Learned estimates of DFT results for real and hypothetical materials (not calculations):

triclinic Au₆Cu₅Ir₃Zn₁₀ in P1, No. 1
functional: ML-r2SCAN meta-GGA
phonon-limited resistivity at 300 K: 16.2 μΩ cm

LaMg2Pd3 in P-3m1
functional: ML-r2SCAN meta-GGA
phonon-limited resistivity at 300 K: 26.9 μΩ cm

Mg3VZn in R3m
functional: ML-r2SCAN meta-GGA
phonon-limited resistivity at 300 K: 28.9 μΩ cm

cubic P₄S₁₀V₃Zr₇ in F4̄3m, No. 216
functional: ML-r2SCAN meta-GGA
phonon-limited resistivity at 300 K: 150 μΩ cm

monoclinic Cu₄Mo₇SiV₂ in P2/m, No. 10
functional: ML-DFT (PBEsol)
phonon-limited resistivity at 300 K: 29.4 μΩ cm

tetragonal Au₂GaLa₅ in I4/mcm, No. 140
functional: ML-r2SCAN meta-GGA
phonon-limited resistivity at 300 K: 216 μΩ cm

orthorhombic CrNTa in Cmmm, No. 65
functional: ML-r2SCAN meta-GGA
phonon-limited resistivity at 300 K: 21.2 μΩ cm

monoclinic Pt₇Se₂ in P2₁/c, No. 14
functional: ML-DFT (PBEsol)
phonon-limited resistivity at 300 K: 58 μΩ cm

ThCr2Ge2 in I4/mmm
functional: ML-r2SCAN meta-GGA
phonon-limited resistivity at 300 K: 57 μΩ cm

trigonal Ni₂S in P3̄m1, No. 164
functional: ML-r2SCAN meta-GGA
phonon-limited resistivity at 300 K: 18.3 μΩ cm

cubic Co₂PtTe₄ in Fd3̄m, No. 227
functional: ML-PBEsol+SOC
phonon-limited resistivity at 300 K: 47 μΩ cm

orthorhombic Ga₂RuTa₄ in Pbam, No. 55
functional: ML-r2SCAN meta-GGA
phonon-limited resistivity at 300 K: 55 μΩ cm

orthorhombic Al₂Mg₃Si₂ in Immm, No. 71
functional: ML-r2SCAN meta-GGA
phonon-limited resistivity at 300 K: 17.7 μΩ cm

FeNi4Zn3 in I4/mmm
functional: ML-r2SCAN meta-GGA
phonon-limited resistivity at 300 K: 7.8 μΩ cm

cubic CZn₃Zr₃ in Fd3̄m, No. 227
functional: ML-r2SCAN meta-GGA
phonon-limited resistivity at 300 K: 190 μΩ cm

In5C2 in C2/c
functional: ML-r2SCAN meta-GGA
phonon-limited resistivity at 300 K: 32.9 μΩ cm

Sr6RhPd in Amm2
functional: ML-r2SCAN meta-GGA
phonon-limited resistivity at 300 K: 34.5 μΩ cm

orthorhombic AuRh₆Sc₅ in Imm2, No. 44
functional: ML-r2SCAN meta-GGA
phonon-limited resistivity at 300 K: 8.5 μΩ cm

hexagonal PTe₂Zr₆ in P6̄2m, No. 189
functional: ML-r2SCAN meta-GGA
phonon-limited resistivity at 300 K: 108 μΩ cm

orthorhombic C₂₁Na₂Nb₆Ti₃ in Fmm2, No. 42
functional: ML-PBEsol+SOC
phonon-limited resistivity at 300 K: 24.7 μΩ cm

Ni5Ir2Os3 in Pm-3m
functional: ML-r2SCAN meta-GGA
phonon-limited resistivity at 300 K: 26.0 μΩ cm

trigonal Ag₄Al₇Ga₂Y₆ in P3̄m1, No. 164
functional: ML-r2SCAN meta-GGA
phonon-limited resistivity at 300 K: 45.8 μΩ cm

MnAgPt3Au3 in R-3m
functional: ML-r2SCAN meta-GGA
phonon-limited resistivity at 300 K: 8.4 μΩ cm

Cr4SnSe8 in R-3m
functional: ML-DFT (PBEsol)
phonon-limited resistivity at 300 K: 131 μΩ cm

GaNi3B4 in Pmm2
functional: ML-DFT (PBEsol)
phonon-limited resistivity at 300 K: 18.9 μΩ cm

tetragonal CrMo₇P₂Pt₁₄Ti₈ in P4/mmm, No. 123
functional: ML-r2SCAN meta-GGA
phonon-limited resistivity at 300 K: 31.4 μΩ cm

TaNb3C4 in Pm-3m
functional: ML-DFT (PBEsol)
phonon-limited resistivity at 300 K: 17.7 μΩ cm

orthorhombic MgNi₄Sn in Cmce, No. 64
functional: ML-PBEsol+SOC
phonon-limited resistivity at 300 K: 19.0 μΩ cm

monoclinic Ge₂NOSr₆ in P2₁/c, No. 14
functional: ML-r2SCAN meta-GGA
phonon-limited resistivity at 300 K: 131 μΩ cm

CaCu5-type Ni₅Y
functional: ML-r2SCAN meta-GGA
phonon-limited resistivity at 300 K: 12.0 μΩ cm

orthorhombic CoMo₅Rh₆ in Immm, No. 71
functional: ML-r2SCAN meta-GGA
phonon-limited resistivity at 300 K: 27.4 μΩ cm

Ni5Si3 in C2/c
functional: ML-DFT (PBEsol)
phonon-limited resistivity at 300 K: 33.5 μΩ cm